Machine-learning estimates, not calculations

- corundum (aluminium oxide), Cu-C pair (Cu_{i}–C_{Al}): ML-estimated HSE06 (remark: shallow levels aren't counted) triple donor level (+3/+2) above E_v 2.11 eV
- 4H-silicon carbide in P63mc, O-Ga pair (O_{C}–Ga_{C}): ML-predicted HSE06 (remark: shallow levels aren't counted) double donor level (+2/+1) above E_v 0.34 eV
- polar orthorhombic hafnium dioxide in Pca21, migration of the N interstitial, 3- charge state: ML-estimated r2SCAN migration barrier 1.25 eV
- HfSiO4 in I41/amd, Ag on Si's site next to La on Si's site: estimated HSE06 E_bind ((Ag_{Si}–La_{Si})⁰ formed from Ag_{Si}⁰ + La_{Si}⁰, isolated defects minus complex) 0.79 eV
- gallium(III) arsenide (GaAs), diffusion of As-site S via As vacancies, neutral charge state: estimated r2SCAN migration barrier 2.54 eV
- zinc-blende GaP in F-43m, K on Ga's site next to Li on Ga's site: surrogate HSE06 E_bind ((K_{Ga}–Li_{Ga})⁻² formed from K_{Ga}⁰ + Li_{Ga}⁻², isolated defects minus complex) 0.69 eV
- silicon (Si), Mn-Pt pair (Mn_{i}–Pt_{Si}): ML-HSE06 E_bind ((Pt_{Si}–Mn_{i})⁺¹ formed from Pt_{Si}⁰ + Mn_{i}⁺¹, isolated defects minus complex) 1.27 eV
- HfZrO4 in Pc, La on Zr's site next to Ta on Zr's site, an ordered alloy: ML-predicted HSE06 (remark: shallow levels aren't counted) transition level (-4/-5) above E_v 5.58 eV